# Machine-learning estimates for possibly hypothetical materials (not simulated directly)

Within ML-DD-r²SCANH with spin-orbit coupling, Cu2BeGeS4 (I-42m) is found to have a smallest vertical gap relative to the band gap E_g, both from DD-r2SCANH of 0.03 eV.
Within ML-r²SCAN+rVV10, rubidium tetraphenylborate (#121) is found to have an electron effective mass in the ab plane of 3 m_0.
O5 Te1 W1 (#14) was studied in ML-r²SCAN+rVV10 shifted to the HSE06 gap, where its refractive index at 589 nm equals 2.3.
Rh(111)/HfSi(111) was studied in ML-r²SCAN+rVV10 (remark: this method failed a lab check), where its W_ad (capped at 2γ_metal) equals 4.9 J m-2.
Within ML-r2SCAN, Al1 Au1 Co3 Pd8 Ru1 (#156) is found to have a bulk-to-shear modulus ratio of 3.0.
Within ML-r²SCAN and r²SCAN+rVV10, La3 N1 Se3 (#44) is found to have a linear birefringence of 0.05.
the barium copper scandium selenide BaCuScSe₃ (#63) was studied in ML-r2SCAN, where its r²SCAN bandgap excluding SOC equals 0.9 eV.
Within ML-DD-r²SCANH with spin-orbit coupling, ordered PtSe₀.₅S₀.₅ (#11) is found to have a smallest vertical gap relative to the band gap E_g, both from DD-r2SCANH of 0.06 eV.
Within ML-r2SCAN, Au1 Fe18 N4 Sr2 Y2 (#44) is found to have a V/N of 14 Å³/atom.
Ge2 Hf3 S10 W2 (#9) was studied in ML-r²SCAN+rVV10, where its crystal density equals 6.6 g/cm^3.
the cesium neptunium silver fluoride Cs₂Np₂AgF₁₅ (#225) was studied in ML-r²SCAN shifted to the HSE06 gap, where its predicted E_onset − E_g equals 0.17 eV.
Within ML-r2SCAN, Eu4AgSF4 (I4/mmm) is found to have an optical reflectivity R at 633 nm of 17 %.
Within ML-r²SCAN+rVV10 and r²SCAN, ordered InTe₀.₅S₀.₅ (#187) is found to have a polaronic binding energy of a conduction electron of 7 meV.
P2 Sr4 Te1 (#122) was studied in ML-r²SCAN+rVV10, where its bulk modulus equals 41 GPa.
Within ML-r²SCAN with spin–orbit coupling, strontium monofluorophosphate (#14) is found to have an α (VB spin splitting) of 0.000 eV Å.
the Zr-Pt-Pb compound Zr₂Pt₉Pb (#123) was studied in ML-r2SCAN, where its interband part of Im ε(ω) at a photon energy of 5 eV equals 10.